Estimates for ideal, clean interfaces

formula & theory & remark & work of separation [J/m²] \\
\hline
film of orthorhombic Ti$_3$B$_4$(001) on hexagonal AuSn(10$\bar{1}$1) & estimated r²SCAN+rVV10 & - & 3.04 \\
P-6m2 ZrTe(10-11) on P41212 TeO2(110) & estimated r²SCAN+rVV10 & this method failed a lab check: work of separation & 2.61 \\
CuAu(101) deposited on Co-terminated cobalt monosilicide (111) & estimated r²SCAN+rVV10 & this method has passed no lab check, and failed one on pairs that react & 2.55 \\
film of trigonal calcium magnesium nitride (0001) on tetragonal barium ditelluride (100) & estimated r²SCAN+rVV10 & - & 0.56 \\
antimony(0001) deposited on diniobium carbide (01$\bar{1}$1) & estimated r²SCAN+rVV10 & this method has passed no lab check, and failed one on pairs that react & 1.54 \\
Pm-3m SrMg(111) on P6/mmm SrAg5(11-21) & estimated r²SCAN+rVV10 & - & 1.57 \\
film of trigonal samarium oxysulfide (0001) on rhombohedral aluminum carbide (0001) & estimated r²SCAN+rVV10 & - & 1 \\
film of hexagonal Hf$_5$Ge$_3$(10$\bar{1}$0) on tungsten(110) [Im$\bar{3}$m] & estimated r²SCAN+rVV10 & - & 5.16 \\
film of tetragonal indium(001) on hexagonal Hf$_3$Al$_3$C$_5$(0001) & estimated r²SCAN+rVV10 & - & 1.87 \\
R32 Ni3S2(10-11) on Fm-3m TiC(100) & estimated r²SCAN+rVV10 & - & 1.44 \\
film of trigonal silicon nitride (10$\bar{1}$0) on cubic thallium chloride (110) & estimated r²SCAN+rVV10 & - & 1.6 \\
Fm-3m Ca(110) on P4/nmm NaMgAs(101) & estimated r²SCAN+rVV10 & this method failed a lab check: work of separation & 1 \\
Fm-3m Rh(111) on Pm-3m SmRh(111) & estimated r²SCAN+rVV10 & - & 3.84 \\
film of hexagonal Ta$_4$AlC$_3$(0001) on hexagonal tungsten disulfide (0001) & estimated r²SCAN+rVV10 & this method failed a lab check: work of separation & 1.93 \\
La(111) on TiO2(101) (rutile structure) & estimated r²SCAN+rVV10 & this method failed a lab check: a work of adhesion's change between two substrates & 2.17 \\
film of hexagonal aluminum diboride (0001) on triclinic CaGe$_2$O$_5$(010) & estimated r²SCAN+rVV10 & this method failed a lab check: work of separation & 1.06 \\